Predictions of a model fitted to DFT for possibly hypothetical materials (not calculations):

Formula & Space group & System & Functional & Surface energy [J/m2] \\
\hline
La2PdP3 & P6/mmm & (11-22) surface & ML-r2SCAN meta-GGA & 0.9 \\